Rough figures, taken from calculations and perturbed at random

Crystal; System; Functional; Result
wurtzite AlN; nearest-neighbor pair of a gallium atom occupying an aluminum site and calcium substituting for aluminum; approximate HSE06; binding energy of the complex formed via Ca_Al(-1) + Ga_Al(0) → Ca_Al–Ga_Al(-1) -0.23 eV
AlAs; interstitially diffusing Li with charge +1, zinc-blende; approximate r2SCAN; migration barrier (in all three dimensions) 0.87 eV